Machine-learning estimates, not calculations

monoclinic HfO2, extra, interstitial oxygen atom beside a Mg_Hf substitution
functional: surrogate HSE06
remark: shallow levels aren't counted
-2/-4 transition level relative to the CBM (downward): 2.65 eV

α-Al2O3, Cl substituting for O beside a B atom occupying an Al site
functional: ML-predicted HSE06
remark: shallow levels aren't counted
-1/-3 ionization level above the VBM: 7.86 eV

4H-SiC (P63mc), arsenic on the carbon site paired with palladium at a carbon site
functional: estimated HSE06
fixed-charge binding energy (q = +3): -0.66 eV

wurtzite GaN, first-neighbour pair formed by Mo substituting for Ga and Fe on the Ga sublattice
functional: estimated HSE06
binding energy of the pair in charge state 0: 0.48 eV

diamond cubic Si (Fd-3m), interstitial Fe next to interstitial H
functional: ML-estimated HSE06
energy released by the reaction Fe_i(+1) + H_i(-1) → Fe_i–H_i(0): 1.53 eV